Rough figures, taken from calculations and perturbed at random

formula; space group; system; method; remark; charge transition level (0/-1) below the conduction band minimum [eV]
monoclinic HfO2; P21/c; S_O-W_Hf complex; approximate HSE06; a level of S_O–W_Hf may be missing; 1.25